Estimates, from a fitted model

For each compound: ML-estimated static dielectric constant; ML-estimated Young's modulus [GPa]; ML-estimated forbidden gap [eV]
DyMnSbO (No. 129), 21, 80, 0.67
Fe2Sr3Ge3O12, 11, 140, 2.55
Mg0.3Be0.7O, 8, 310, 9.01
SnCl4, 4.5, 12, 4.64
Y9Mg3Co3Au2O24, 15, 190, 2.00
Tl2Fe6Co3P2O20, 13, 130, 1.76
Cr0.6Re0.4O2, 20, 280, 0.78
LiLuGeO4, 9, 140, 5.59
Lu0.998Dy0.002VTe4, 17, 45, 0.22
AgCrMoO8W, 16, 120, 2.02
EuGeNbO6, 20, 180, 3.66
CaMg(SiS3)2, 9, 63, 3.82
Sr2Ti2CoO7 (No. 113), 20, 120, 2.40
MgIn1.9Rh0.1O4, 10, 170, 3.15
Ba2ScAlO5, 15, 140, 5.03
K3Nd4TaMo3O19, 17, 90, 3.25
Mg3AuF9, 5.3, 100, 3.91
TmBi2Cl0.92Br0.08O4, 22, 100, 2.53
MnIn2Ga2O8, 16, 190, 2.39
Na3NbS4, 11, 28, 2.97
Nd2MnNiO6, 18, 190, 1.47
ScZn2TaO6, 24, 210, 4.34
Zr3SnO8, 22, 200, 5.00
TbTiNbO6, 28, 180, 3.50